# ML estimates for possibly hypothetical materials

When Ti6Mg3Li2O16 (P2_1) is calculated with ML-r2SCAN meta-GGA, the clamped-ion permittivity ε∞ computed with the r2SCAN functional is 4.43. When La4SbSe3 (I4/mmm) is calculated with ML-r2SCAN+rVV10, the formation energy is -2.10 eV per atom.